Estimates, from a fitted model

For each compound: ML-estimated high-frequency dielectric constant; ML-estimated bulk modulus [GPa]; ML-estimated highest phonon frequency [wavenumbers]; ML-estimated Debye θ [K]; ML-estimated thermal conductivity [W/(m K)]
Al0.64C0.13Ga0.207In0.023N: 4.2 168 1150 710 6.3
hexagonal GaO (gallium(II) oxide) (P63/mmc): 4.1 79 629 360 23.5
SeF5.76Cl0.24: 2.0 8.3 828 160 1.20
Cd6In6Fe3Hg2Te20: 9 32.1 206 160 0.76
FeI3 (iron triiodide): 6.0 12.8 214 120 1.11
Al0.76In0.24N: 4.6 182 776 700 20.0
Hf0.7Ge0.3F4: 2.2 59 712 320 1.87
Lu2MgMnO6: 4.6 181 682 460 2.74